| Crystal | Theory | Schottky barrier height for electrons [eV] |
|---|---|---|
| palladium(001) coating on calcium stannate (001) | ML-r2SCAN+rVV10 with HSE06 band edges | 1.25 |
| copper(001) coating on yttrium disilicate (110) | ML-r2SCAN+rVV10 with HSE06 band edges | 2.38 |
| TiAl(101) on SnO2-ended BaSnO3(001) (cubic perovskite structure) | ML-r2SCAN+rVV10 with HSE06 band edges | -0.68 |
| Hf(0001) on ZrSiO4(101) (zircon structure) | ML-r2SCAN+rVV10 with HSE06 band edges | 1.84 |
| antimony(0001) coating on potassium magnesium fluoride (110) | ML-r2SCAN+rVV10 with HSE06 band edges | 3.88 |
| Pb(111) on Si3N4(10−10) (β-silicon nitride structure) | ML-r2SCAN+rVV10 with HSE06 band edges | 3.60 |
| Mo(110) on Pb-ended PbTiO3(100) (tetragonal perovskite structure) | ML-r2SCAN+rVV10 with HSE06 band edges | 0.69 |
| molybdenum(110) coating on calcium oxide (110) | ML-r2SCAN+rVV10 with HSE06 band edges | 1.54 |
| iridium(111) coating on lanthanum oxybromide (001) | ML-r2SCAN+rVV10 with HSE06 band edges | 2.14 |
| silver(001) coating on magnesium orthosilicate (100) | ML-r2SCAN+rVV10 with HSE06 band edges | 3.52 |
| thallium(0001) coating on lanthanum oxybromide (001) | ML-r2SCAN+rVV10 with HSE06 band edges | 1.00 |
| AgMg(110) coating on aluminum fluoride (10−10) | ML-r2SCAN+rVV10 with HSE06 band edges | 2.34 |